Surrogate-model predictions

## NbIr (110) on a SiC (110) (F-43m) substrate
estimated r2SCAN+rVV10 results
remark: this method failed a lab check: work of separation
work of separation (WoS): 4.3 J/m^2

## Ru₂B₃ (10-12) on a NbRu (101) substrate
estimated r2SCAN+rVV10 results
work of separation (WoS): 5.5 J/m^2

## FeAl₃Si₂ (001) on a Ta₂B (001) substrate
estimated r2SCAN+rVV10 results
work of separation (WoS): 4.3 J/m^2

## TaNi₂ (112) on a Pd₃S (110) substrate
estimated r2SCAN+rVV10 results
work of separation (WoS): 4.4 J/m^2